Approximate values from a learned model.

At the ML-r2SCAN+rVV10 level, U₂LaCu₃Te₆ (C2/m, no. 12) shows an estimated band gap of 0.2 eV.
At the ML-r2SCAN meta-GGA level, the (21-1) GaFe₇O₁₂ surface (C2/c, no. 15) (from the bulk band edges) shows an ionization potential (IP) of 6.5 eV.